Calculated results with some random noise added

formula; symmetry; system; functional; remark; result
InGaZnO4; P2/m; V_O defect and an empty O lattice site on neighbouring sites, an ordered alloy; approximate HSE06; v_O–v_O(+4) may not be converged; energy released by the reaction v_O(+2) + v_O(+2) → v_O–v_O(+4) -0.29 eV
4H-SiC; P63mc; C_Si substitution next to a F_C substitution; approximate HSE06; -; defect-pair binding energy for C_Si(0) + F_C(+3) → C_Si–F_C(+3) 1.59 eV
wurtzite AlN; P63mc; vacancy left by a missing N atom directly beside Mg on the Al sublattice; approximate HSE06; -; neutral-state association energy 5.35 eV
α-quartz SiO2; P3221; H_i-H_i complex; approximate HSE06; -; binding energy of the pair in charge state 0 3.89 eV